Estimates, from a fitted model

For each compound: ML-estimated shear modulus μ [GPa]; ML-estimated Debye temperature [K]; ML-estimated formation energy [eV/atom]; ML-estimated Young's modulus E [GPa]
BrC2 is 5.4, 160, 0.34, 13.6
zinc thallium oxide ZnTl2O4 is 37.9, 270, -1.05, 102
zirconium niobium carbide Zr0.98Nb0.02C0.98 is 169, 700, -1.07, 400
nickel tungsten oxide NiWO3 is 83, 430, -1.71, 219
sodium cadmium chloride NaCdCl3 is 10.1, 200, -1.65, 26.7
chromium germanide Cr5Ge3 is 69, 440, -0.12, 170
CdTiSb2S2 is 26.9, 250, -0.73, 69
BiTe2Se4ClO13 is 17.8, 230, -1.02, 43.8
SnGe3P2.65 is 32.3, 300, -0.07, 79
La3EuCo8P8 is 66, 380, -0.99, 165
Tl(RuSi)2 [Cmmm] is 69, 310, -0.35, 175
titanium scandium nitride Ti3ScN is 74, 480, -0.93, 191
Ti1.8Al0.2Zr3 intermetallic is 34.6, 280, -0.08, 92
Mg2Si0.44Sn0.5445Hg0.0055Bi0.01 is 38.7, 410, -0.25, 87
europium tungsten oxide Eu2WO6 is 64, 370, -3.09, 166
sodium cobalt chloride NaCoCl3 is 9.2, 210, -1.46, 24.0